Rough figures, taken from calculations and perturbed at random.

If you need the valence-band edge of TiNBr above that of phosphorene for phosphorene on TiNBr (remark: unreliable, as it has next to no gap; this method failed a lab check: barrier for holes), approximate r2SCAN+rVV10 with HSE06 band edges gives about -0.7 eV.
Note that the approximate r2SCAN (VASP, on a learned potential's structure, cutoff ev: 450, mesh ang: 32) segregation energy normalized by the number of defects for a Σ7(123) copper grain boundary containing an interstitial carbon impurity at site 2 is -0.6 eV.
This section concerns V_Pt-mediated Al_Pt diffusion in fcc Pt, whose vacancy formation energy (Evf) in approximate r²SCAN is about 0.56 eV.
The value we adopt for the approximate HSE binding energy Eb (neutral defects, positive if bound) of the complex formed by W incorporated on the Mo sublattice and interstitial H (W_Mo–H_i) in 2H-MoS2 (P6_3/mmc) is about -0.5 eV.
Here the binding energy Eb (La_Hf^-1 + N_O^+2 → (La_Hf-N_O)^+1, positive if bound) for the complex formed by La incorporated on the Hf sublattice and N incorporated on the O sublattice (La_Hf–N_O) in orthorhombic Hf1 O2 (Pca2_1) is given by approximate HSE as 0.69 eV.
Entry for the RhSi(100)/LaP(100) interface (remark: this method failed a lab check: a barrier's change between two metals on one substrate): approximate r2SCAN+rVV10 with HSE06 band edges p-type SBH = about 1.04 eV.
Applied to a NaCl(100)/CaF2(111) stack, approximate r2SCAN+rVV10 with HSE06 band edges gives the conduction-band edge of NaCl above that of CaF2 as about 0.1 eV.
Applied to a Σ5(210) grain boundary in Rh with P at interstitial site 1 and a vacancy at the loose site, approximate r²SCAN gives the segregation energy normalized by the number of defects as about -1.55 eV.
As for Si migration by the vacancy mechanism in CaF2 (Fm-3m, fluorite-type, on Ca's site, paired with a vacancy of Ca, charge 0), the Em (3D) with approximate HSE comes out at 1.29 eV.
Our approximate HSE estimate of the (+2/+1) defect level below the bottom of the conduction band for Sn incorporated on the Zn sublattice (Sn_Zn) in wurtzite ZnO (P6_3mc) is 0.2 eV.
The short answer is that the approximate r2SCAN+rVV10 energy per unit area to separate the interface into unrelaxed slabs for single-layer MoSSe (S side down) supported on Hf(10-10) (remark: the sheet didn't stay whole) is about 6.38 J/m².
Turning to V_Au-mediated Re_Au diffusion in fcc Au, the approximate r²SCAN highest transition-state energy among solute hops amounts to about 1.7 eV.
According to approximate HSE06+SOC, the conduction-band edge of In0.5Al0.5As0.5Sb0.5 above that of GaSb for a GaSb/In0.5Al0.5As0.5Sb0.5 heterostructure, coherently strained to (001)-oriented GaSb equals about 0.04 eV.
Modelling an In0.25Al0.6875Ga0.0625P/GaAs heterostructure, coherently strained to (110)-oriented In0.25Al0.75P with approximate HSE06+SOC, one finds that the conduction-band edge of GaAs above that of In0.25Al0.6875Ga0.0625P is 0.0 eV.
The value we adopt for the approximate HSE Em (3D) of Br interstitial migration in zincblende GaAs (q=-1) is about 1.0 eV.
In the approximate r²SCAN description of O on P's site next to Si on Ga's site in zinc-blende GaP (F-43m) (remark: O_P–Si_Ga(-2) has rearranged away from the named sites), the (0/-2) defect level above the top of the valence band is 1.34 eV.
With the approximate r²SCAN functional, the solute segregation energy ΔE_seg referenced to a bulk-like site in Si for the Si0.75Ge0.25/Si(001) heterojunction with Pb on an interfacial Ge or Si site (1.69×10¹⁴ per cm²) (remark: the alloy is an ordered stand-in) works out to -0.1 eV.
The short answer is that the approximate r2SCAN+rVV10 with HSE06 band edges valence-band edge of AlInP2 above that of AlGaN2 for an AlInP2(112) [zincblende (110)]/AlGaN2(100) [wurtzite (11-20)] stack is about 1.98 eV.
